We used a machine-learned model to estimate what the named method would give for every value below; these are not calculations or measurements. Some random noise has been added.

Based on estimated r2SCAN, the energy of segregation (dopant at the optimal interface site minus dopant in the semiconductor) for interstitial vanadium placed at the HfRh-on-Ge(001) interface (remark: an idealized interface) is estimated at -2.0 eV.
Method: estimated r2SCAN; property: segregation energy (negative when the best interface site is more stable than a site inside the semiconductor); structure: the B-on-Ge substitution at the interface of HfGa2 on Ge(001) (remark: an idealized interface); value: -0.76 eV.
In the estimated r2SCAN+rVV10 description of the TiN(001)/C-ended W2C(110) (ζ-Fe2N structure) stack with N at 1/4 monolayer coverage between the layers (remark: this method has passed no lab check, and failed one on pairs that react), the relaxed interfacial work of separation is 1.61 J/m².
For the Sn_B substitutional defect in the first coordination shell of a single Cr atom replacing B in cubic BN, we find the estimated HSE06 binding energy (cost of moving the two defects far apart, all species neutral) to be about 0.1 eV.
Method: estimated r2SCAN; property: relaxed work of adhesion; structure: Y(0001) on Ta-ended Ta2B(001) (CuAl2 structure) with 9.0e14 C atoms per square centimetre where the two meet (remark: not checked against measurements); value: 3.9 J/m2.
Estimated HSE06 predicts the association energy (energy released on pairing, with all species neutral) for a complex of Na occupying one Al site and an extra vanadium atom between lattice sites at nearest-neighbour separation in wurtzite AlN to be 6.9 eV.
Result for the defect in germanium made by adding a single Fe interstitial to a vacancy decorated with four N on adjacent substitutional sites, estimated HSE06 level, interstitial trapping energy (energy before capture minus energy after, neutral charge states throughout): 1.3 eV.
Based on estimated HSE06, the neutral-pair binding energy (positive when the pair is more stable than its separate neutral parts) for a defect pair in cubic BN with Si substituting for B next to interstitial Ni is estimated at about 1.1 eV.
We report the estimated r2SCAN segregation energy (minimum dopant energy over interface sites minus its energy within the semiconductor) for an interface between Y3Si5 and SiGe(110) containing the W interstitial (remark: an idealized interface) as about -1.95 eV.
Here the interfacial work of separation (both surfaces relaxed, impurity retained by the one that binds it more strongly) for an interface holding C at an areal density of 2.7 nm^-2 between Pd(001) and RuO2(101) (rutile structure) (remark: this method has passed no lab check, and failed one on pairs that react) is given by estimated r2SCAN+rVV10 as 1.7 J/m².
Within the estimated r2SCAN approximation, the segregation energy (negative when the best interface site is more stable than a site inside the semiconductor) for the NbPt2 (relaxed from COD 1523673)/Si(110) interface with one B atom in place of a host Si atom (remark: an idealized interface) takes the value about -0.4 eV.
Question: For an interstitial B atom and Pd occupying one B site on neighbouring sites in cubic BN, what is the binding energy (cost of moving the two defects far apart, all species neutral) in estimated HSE06? Answer: 1.8 eV.
